crystal; symmetry; system; functional; formation energy of the unrelaxed defect [eV]
CuZnHf(PO4)3; R3c; neutral Zn vacancy, Zn-rich; ML-r²SCAN; 7.2
Ti2Ni9In; P4/mmm; neutral Ni vacancy, Ni-rich; ML-r²SCAN; 1.50
V2Se; Pbcm; neutral Se vacancy, Se-rich; ML-r²SCAN; 3.55
GaPrO₃; Pcca; neutral vacant O site, O-rich; ML-r²SCAN; 5.3